Estimated by a model fitted to DFT

Task: estimate the ML-estimated r²SCAN+rVV10 result for TiAl (101) on a wurtzite-type BeO (10−10) substrate (remark: this method failed a lab check: a work of adhesion's change between two substrates).
Answer: work of separation 0.72 J/m²

Q: What does ML-estimated r²SCAN+rVV10 give for a film of fcc Cu (111) on tetragonal MnIr (110)?
A: The work of separation is 3.7 J/m².

Task: estimate the ML-estimated r²SCAN+rVV10 result for Pbam Ru5Si3(010) on R-3m KHoS2(0001) (remark: this method failed a lab check: work of separation).
Answer: work of separation 0.45 J/m²

Task: estimate the ML-estimated r²SCAN+rVV10 result for Ti(0001) on In2O3(11−20) (corundum structure) (remark: this method failed a lab check: a work of adhesion's change between two substrates).
Answer: work of separation 5.47 J/m²

Q: What does ML-estimated r²SCAN+rVV10 give for R-3m PtCoO2(01-12) on P63/mmc Mg(0001)?
A: The work of separation is 2.58 J/m².

Task: estimate the ML-estimated r²SCAN+rVV10 result for Fm-3m Th(100) on Pm-3m ThRh3(100).
Answer: work of separation 4.86 J/m²

Q: What does ML-estimated r²SCAN+rVV10 give for a film of hexagonal Re (0001) on tetragonal NbP (001)?
A: The work of separation is 4.78 J/m².

Q: What does ML-estimated r²SCAN+rVV10 give for P-3m1 CaMg2N2(0001) on Pm-3m BaSnO3(100)?
A: The work of separation is 2.02 J/m².

Task: estimate the ML-estimated r²SCAN+rVV10 result for Co (0001) on a ζ-Fe2N-type W2C (101) substrate (remark: this method has passed no lab check, and failed one on pairs that react).
Answer: work of separation 4.45 J/m²

Task: estimate the ML-estimated r²SCAN+rVV10 result for a film of cubic MgAu (110) on cubic Laves phase PrPt2 (110).
Answer: work of separation 2.46 J/m²

Task: estimate the ML-estimated r²SCAN+rVV10 result for Fm-3m HfN(100) on P63/mmc Mo2GaC(10-10).
Answer: work of separation 3.14 J/m²

Q: What does ML-estimated r²SCAN+rVV10 give for a film of tetragonal Ga2AsP (100) [zincblende (110)] on orthorhombic AlGaN2 (100) [wurtzite (11-20)]?
A: The work of separation is 1.43 J/m².

Q: What does ML-estimated r²SCAN+rVV10 give for a film of CrB-type NiB (010) on orthorhombic LaAsTe (001) (remark: this method failed a lab check: work of separation)?
A: The work of separation is 1.33 J/m².

Q: What does ML-estimated r²SCAN+rVV10 give for P63/mmc La(0001) on P6/mmm SrAg5(11-21)?
A: The work of separation is 1.93 J/m².

Task: estimate the ML-estimated r²SCAN+rVV10 result for a film of tetragonal Sr4As2O (001) on cubic CaSe (100).
Answer: work of separation 0.41 J/m²

Q: What does ML-estimated r²SCAN+rVV10 give for a film of cubic YP (100) on α-NdB3O6 (10-1) (remark: this method failed a lab check: work of separation)?
A: The work of separation is 0.69 J/m².

Q: What does ML-estimated r²SCAN+rVV10 give for I-42m V3S(100) on Pnma PdSi(111)?
A: The work of separation is 3.04 J/m².

Q: What does ML-estimated r²SCAN+rVV10 give for a film of cubic ZrN (100) on monoclinic Y2Si2O7 (110) (remark: this method failed a lab check: work of separation)?
A: The work of separation is 1.28 J/m².

Task: estimate the ML-estimated r²SCAN+rVV10 result for a film of cubic ZrN (100) on C15 YPt2 (110).
Answer: work of separation 2.32 J/m²

Task: estimate the ML-estimated r²SCAN+rVV10 result for a film of cubic CuI (100) on trigonal TiS2 (0001).
Answer: work of separation 0.47 J/m²

Q: What does ML-estimated r²SCAN+rVV10 give for a film of hexagonal SrP (10-10) on rhombohedral NaLuS2 (10-14)?
A: The work of separation is 1.1 J/m².

Q: What does ML-estimated r²SCAN+rVV10 give for Pm-3n V3Sn(100) on I4/mmm In(110)?
A: The work of separation is 2.14 J/m².

Q: What does ML-estimated r²SCAN+rVV10 give for a film of hexagonal Co (0001) on hexagonal SrAg5 (0001)?
A: The work of separation is 2.52 J/m².

Q: What does ML-estimated r²SCAN+rVV10 give for a film of hexagonal NdGa2 (10-11) on Td-TaIrTe4 (001)?
A: The work of separation is 0.9 J/m².